## CeNiGeH (space group Pnma), H migration by the vacancy mechanism, path: the easiest
ML-r²SCAN on a learned potential's paths results
migration barrier Em: 0.77 eV

## orthorhombic In₃Y₃Sb₄As₂ (space group Immm, no. 71)
ML-r2SCAN meta-GGA results
E_f: -0.75 eV per atom

## melt-quenched amorphous indium germanium gallium oxide (In₀.₄₈Ge₀.₂₇Ga₀.₂₅O₁.₆₃₅)
ML-r²SCAN+rVV10 results
remark: a learned potential made the glass
Young's modulus E: 99 GPa

## monoclinic MoMn₂Br₆ (space group P2₁/c, no. 14)
ML-r²SCAN+rVV10 results
mh*: 5.8 m₀

## Rh2ZrSi (space group P2/m), (31-1) surface
ML-RPBE results
RPBE-calculated nitrogen adsorption energy ΔE_N*: -0.70 eV

## cubic ordered ZnSe₀.₂₅S₀.₇₅ (space group P4̄3m, no. 215), (210) facet
ML-r2SCAN meta-GGA results
surface energy: 0.77 J/m2

## Al0.8125Ga0.1875P0.8125Sb0.1875/AlAs0.5P0.5 on Al0.6875Ga0.3125P(001)
ML-HSE06 + SOC results
remark: this method failed a lab check
band offset CBM(AlAs₀.₅P₀.₅) − CBM(Al₀.₈₁₂₅Ga₀.₁₈₇₅P₀.₈₁₂₅Sb₀.₁₈₇₅): 0.00 eV

## trigonal Ga₂Ni₂Si (space group P3m1, no. 156), (101̄4) facet
an ML model of the study of adsorption in HSE06 (starting from r²SCAN's structures) results
S adsorption energy (HSE06): -1.01 eV

## cubic Ru₂TiMg₁₂Ca₆O₂₄ (space group Fm3̄m, no. 225)
ML-r²SCAN, quasi-harmonic to first order results
average linear CTE at 300 K (r2SCAN): 9.4 ppm/K

## tetragonal SrBaPBr (space group P4/nmm, no. 129), (102) facet
ML-r2SCAN meta-GGA results
E_vac − E_VBM: 3.21 eV

## Ni3Ti (space group Pm-3m), neutral Ni vacancy, Ni-rich
ML-r2SCAN meta-GGA results
defect formation energy: 1.92 eV

## RbTlCaF4 (space group I4mm), interstitial H
ML-HSE06 hybrid DFT results
remark: further charges may be stable
(+/0) donor level above the valence band: 3.55 eV

## cubic Pd₂Co₃ZnSe₈ (space group Fd3̄m, no. 227)
ML-r2SCAN meta-GGA results
plasma frequency: 2.29 eV

## hexagonal Re₃WSc₂ (space group P6₃/mmc, no. 194), one rhenium and one tungsten atom with their lattice sites swapped, charge: 0
ML-r2SCAN meta-GGA results
formation energy of a close antisite pair: 0.06 eV

## hexagonal Ta₂GaC(0001)/cubic SrS(100) stack
ML-r²SCAN+rVV10 with HSE06 band edges results
remark: this method failed a lab check
electron Schottky barrier: 0.15 eV

## F-43m GaP(110) on F-43m CdS(110)
ML-r²SCAN+rVV10 with HSE06 band edges results
band offset VBM(GaP) − VBM(CdS): 1.05 eV

## Cd₃Nb/amorphous HfO₂
ML-r2SCAN meta-GGA results
remark: a learned potential made the glass; this method failed a lab check
gate electrode EWF: 3.75 eV

## melt-quenched amorphous Se-Ge-Ga (34 at.% Ge and 10 at.% Ga, balance Se)
ML-r²SCAN+D3 results
remark: a learned potential made the glass
energy of formation (E_form): -0.26 eV per atom

## monoclinic strontium nickel molybdate (space group P2₁/c, no. 14), at 300 K
ML-r²SCAN+U results
lattice thermal conductivity κ_pure of isotopically pure material: 2.89 W/m-K

## P6/mmm VB2(10-11) on P42/mnm MgH2(101)
ML-r²SCAN+rVV10 results
remark: this method failed a lab check
W_sep: 1.55 J/m2

## tetragonal Fe₂RbFr₆Sb₂S₁₀ (space group I4₁md, no. 109), at 300 K
ML-r²SCAN+rVV10 results
lattice thermal conductivity κ_pure of isotopically pure material: 0.34 W/m-K

## Zn₃Ti/amorphous ZrO₂
ML-r2SCAN meta-GGA results
remark: a learned potential made the glass
unrelaxed Wad: 1.99 J/m2

## Pb7SBr12 (space group R-3), temperature: 300
ML-r²SCAN+rVV10 results
average LTC at 300 K excluding isotope scattering, from r2SCAN Boltzmann transport calculations: 0.38 W/m-K

## melt-quenched amorphous 45.1SiO2·22Al2O3·32.9HfO2
ML-r²SCAN+rVV10 results
remark: a learned potential made the glass
formation energy relative to the pure elements: -3.23 eV per atom